formula & symmetry & functional & vF,rms [×10⁵ m/s] \\
\hline
Ta3In2 & P4/m & ML-r2SCAN & 4.21 \\
MnGa13 & Fm-3c & ML-r2SCAN & 5.67 \\